# ML estimates for real and hypothetical materials (not calculations)

| crystal | symmetry | method | elastic constant (C11) [GPa] |
|---|---|---|---|
| CoAu6In | P4/mmm | ML-r2SCAN meta-GGA | 164 |